Estimated by a model fitted to DFT

Compound; Method; Remark; Ideal work of separation [J m⁻²]
Pnma YCuS2(100) deposited on Pmn21 Cu2MgSiSe4(010); ML-r2SCAN+rVV10; -; 0.7
C2/m TaSb2(20-1) on F-43m GaSb(110); ML-r2SCAN+rVV10; this method failed a lab check: work of separation; 0.7
Na(110) on TiO2(110) (rutile structure); ML-r2SCAN+rVV10; this method failed a lab check: a work of adhesion's change between two substrates; 1.6
Pm-3m TiRe(100) deposited on P42/mnm MgSb2O6(001); ML-r2SCAN+rVV10; this method failed a lab check: work of separation; 4.8
Pm-3m LaPb3(100) on R-3m GaGeTe(0001); ML-r2SCAN+rVV10; this method failed a lab check: work of separation; 0.6
Fm-3m Co(110) deposited on Pm-3m MgPd(110); ML-r2SCAN+rVV10; -; 2.9
Fm-3m RbCl(110) deposited on Pnma Sb2Se3(100); ML-r2SCAN+rVV10; -; 0.2
P63/mmc PtSb(10-10) deposited on Im-3m Cr(111); ML-r2SCAN+rVV10; -; 3